Machine-learning estimates, not calculations

Crystal; Space group; Case; Functional; Remark; Result
2H-WS2; P63/mmc; lithium in place of one tungsten atom next to silicon on the sulfur site; ML-predicted HSE06; shallow levels aren't counted; 0/-1 ionization level above the VBM 0.65 eV
zinc-blende GaP; F-43m; Ga vacancy paired with interstitial Fe; estimated HSE06; shallow levels aren't counted; thermodynamic charge transition level (0/-1) from the valence band 0.37 eV
α-quartz SiO2; -; complex of phosphorus substituting for oxygen and a silicon vacancy; ML-estimated HSE06; shallow levels aren't counted; transition level above valence band (+3/+1) 2.2 eV
monoclinic ZrO2; -; Sn in place of one Zr atom next to Sr at a Zr site; estimated HSE06; shallow levels aren't counted; transition level for -2/-4 relative to the VBM 4.57 eV
zinc-blende SiGe; -; P replacing a Ge atom paired with interstitial C, an ordered alloy; surrogate HSE06; shallow levels aren't counted; transition level for +1/0 relative to the VBM 0.44 eV
zinc-blende ZnSe; -; nearest-neighbour pair of the Sn-on-Zn substitution and F on the Se sublattice; ML-HSE06; shallow levels aren't counted; transition level for +3/+1 relative to the VBM 0.76 eV
corundum (Al2O3); -; N_O-C_i complex; ML-estimated HSE06; shallow levels aren't counted; ε(0/-1) referenced to the valence band edge 4.9 eV
cubic Y2O3; Ia-3; Ta on Y's site next to a vacancy of O; estimated HSE06; shallow levels aren't counted; transition level above valence band (0/-1) 5.16 eV
hexagonal La2O3; -; first-neighbour pair formed by the C-on-O substitution and the Sn-on-La substitution; estimated HSE06; shallow levels aren't counted; +1/0 thermodynamic level (from VBM) 3.1 eV
diamond (C); -; interstitial F in the first coordination shell of Al occupying one C site; ML-estimated HSE06; shallow levels aren't counted; transition level above valence band (-1/-2) 3.2 eV
wurtzite GaN; P63mc; complex of a vacant Ga site and one Li atom in place of a host Ga atom at nearest-neighbour separation; ML-predicted HSE06; shallow levels aren't counted; +1/0 charge-state transition energy above the VBM 0.72 eV
4H-SiC; -; Zr occupying one C site and substitutional Be on the Si site side by side; ML-predicted HSE06; shallow levels aren't counted; +3/+2 level relative to the VBM 0.04 eV